Surrogate-model predictions

Mg(0001)/rutile-type TiO2(100) stack; estimated r²SCAN+rVV10 (remark: this method failed a lab check: a work of adhesion's change between two substrates); work of separation: 1.3 J/m²
VP(10-10)/Pd(100); estimated r²SCAN+rVV10; work of separation: 3.7 J/m²
SrHfO3(010)/PtS2(0001); estimated r²SCAN+rVV10; work of separation: 0.6 J/m²
I-4 Zr3Te(101) on Im-3m Mo(110); estimated r²SCAN+rVV10; work of separation: 3.4 J/m²
Ir(110)/YP(100); estimated r²SCAN+rVV10; work of separation: 3.8 J/m²
ScAlN2(110) [wurtzite (10-10)]/Ag2O(110); estimated r²SCAN+rVV10; work of separation: 2 J/m²
Ti2GaN(0001)/Cu3Au(100); estimated r²SCAN+rVV10; work of separation: 4.6 J/m²
Fm-3m Co2FeAl(110) on F-43m VFeSb(100); estimated r²SCAN+rVV10 (remark: this method failed a lab check: work of separation); work of separation: 2.8 J/m²